Estimates for ideal, clean interfaces

tetragonal Ta2Ni(110) with an orthorhombic WP2(111) overlayer by ML-estimated r2SCAN+rVV10 => work of separation W_sep 4.5 J m⁻²